Estimated by a model fitted to DFT

surrogate HSE06 gives the Mg–vacancy complex (Mg_Zr–V_O) in ordered Hf₀.₅Zr₀.₅O₂ in Pc (ordered alloy) (remark: shallow levels aren't counted) a trap level E_t − E_v (−/2−) of 4.56 eV.

ML-predicted HSE06 predicts that Ta replacing Ga paired with the vanadium interstitial in wurtzite GaN in P6₃mc (remark: shallow levels aren't counted) has a trap level E_t − E_v (2+/+) of 2.14 eV.

ML-estimated HSE06 predicts that the N–F complex (N_O–Fᵢ) in zincite (ZnO) (remark: shallow levels aren't counted) has a trap level E_t − E_v (2+/+) of 0.79 eV.

estimated HSE06 predicts that the vacancy–Mn complex (V_O–Mnᵢ) in monoclinic Ga₂O₃ (remark: shallow levels aren't counted) has a trap level E_t − E_v (2+/+) of 2.63 eV.

estimated HSE06 gives B on N's site next to interstitial Ni in h-BN in P63/mmc (remark: shallow levels aren't counted) a trap level E_t − E_v (+/0) of 1.84 eV.

estimated HSE06 gives the Lu–Ni complex (Lu_Hf–Ni_Hf) in monoclinic HfO₂ in P2₁/c (remark: shallow levels aren't counted) a trap level E_t − E_v (0/−) of 1 eV.

ML-HSE06 gives the K–H complex (K_Al–Hᵢ) in wurtzite AlN (remark: shallow levels aren't counted) a trap level E_t − E_v (0/−) of 1.39 eV.

ML-HSE06 predicts that the Li–vacancy complex (Li_La–V_Al) in rhombohedral LaAlO₃ in R3̄c (remark: shallow levels aren't counted) has a trap level E_t − E_v (2−/3−) of 1.41 eV.

ML-estimated HSE06 predicts that the Ti–Ti complex (Ti_Si–Ti_Si) in beta-Si₃N₄ in P6₃/m (remark: shallow levels aren't counted) has a trap level E_t − E_v (0/−) of 3.34 eV.

ML-predicted HSE06 gives N on O's site next to interstitial C in monoclinic ZrO2 in P21/c (remark: shallow levels aren't counted) a trap level E_t − E_v (7+/3+) of 0.76 eV.

ML-HSE06 gives the Ce–Ti complex (Ce_O–Ti_Ce) in ceria (CeO₂) in Fm3̄m (remark: shallow levels aren't counted) a trap level E_t − E_v (3+/+) of 2.76 eV.

ML-HSE06 predicts that the Be–N complex (Be_Si–Nᵢ) in alpha-quartz SiO₂ in P3₂21 (remark: shallow levels aren't counted) has a trap level E_t − E_v (2+/+) of 0.49 eV.